# Predictions of a model fitted to DFT for known or invented materials (not calculations)

With ML-r²SCAN+U, we obtain for Cr4 Gd1 Lu1 Mo1 O28 Sb4 (Cm, #8) an incompressibility of 42.2 GPa.

Calculations on Li(110) on BaF2(111) (fluorite structure) with ML-r²SCAN+rVV10 with HSE06 band edges yield an electron Schottky barrier of 1.48 eV.

Calculations on N1 S2 V2 (R-3m, #166) with ML-r²SCAN+D4 yield an incompressibility of 62 GPa.

With an ML model of the study of adsorption in HSE06 (starting from r²SCAN's structures), we obtain for an ordered Co3Ge0.5Si0.5(151) slab (Cmmm, #65) an E_ad of H using HSE06 of -0.76 eV.

Calculations on an Al2 P2 S1 Si4 Zn1(02-21) slab (R3m, #160) with ML-r2SCAN meta-GGA yield a specific surface energy of 1.17 J/m^2.

With ML-r²SCAN+rVV10, we obtain for Fe(110)/Zr-terminated SrZrO3(010) (orthorhombic perovskite structure) (remark: this method failed a lab check) an interfacial cleavage energy of 1.66 J/m^2.

With ML-r2SCAN meta-GGA, we obtain for the gold arsenide Au12As (R-3, #148) a modulus of elasticity in shear of 15.1 GPa.

With ML-r²SCAN with HSE06 band edges, we obtain for an IrGa contact on Si(111) (remark: this method failed a lab check) an electron Schottky barrier of 0.70 eV.

Calculations on As1 Na3 O10 Te1 (I-42d, #122) with ML-r2SCAN meta-GGA yield an isotopically pure average lattice thermal conductivity at 300 K (r2SCAN, BTE) of 1.30 W/m-K.

With ML-HSE06 hybrid DFT, we obtain for H3 Li4 N3 Zn1 (P2_1, #4) an estimated energy gap of 3.54 eV.

Calculations on B3 In3 O6 Zr10 (R3m, #160) with ML-r2SCAN meta-GGA yield an estimated energy gap of 0.00 eV.

With ML-r2SCAN meta-GGA, we obtain for the (120) surface of Be3AlSbSe3 (Pmc21) a specific surface energy of 0.47 J/m^2.